At the ML-r2SCAN+U level, the (100) surface of Fe3Se2O8 (space group P21/c) (from the bulk band edges) shows an ionization potential of 6.1 eV.
According to ML-HSE06, the HfCa3B2O8 (102) surface (space group Amm2, orthorhombic) (from the bulk band edges) has an ionization potential of 6.5 eV.